Predictions of a model fitted to DFT for possibly hypothetical materials (not first-principles results).

ML-r2SCAN+rVV10 with HSE06 band edges gives monolayer Sb2Te3 on HfN(100) (remark: this method failed a lab check) a Schottky barrier height for electrons of -0.4 eV.